ML-DFT (r2SCAN) predicts that Sr$_2$Ag$_4$Zn$_3$Dy [P$\bar{4}$m2] has a highest plasma frequency of 4.31 eV.
ML-DFT (r2SCAN) predicts that HfFe2 [P63/mmc] has a permittivity at 633 nm (ε1) of 0.9.